Estimates from a network trained on simulations for materials that may not exist (not first-principles results).

compound & method & remark & work of separation W_sep [J/m2] \\
\hline
TlInS₂(0001) [P6₃/mmc] on a FePt(100) [P4/mmm] substrate & ML-r2SCAN+rVV10 & this method failed a lab check & 1.36 \\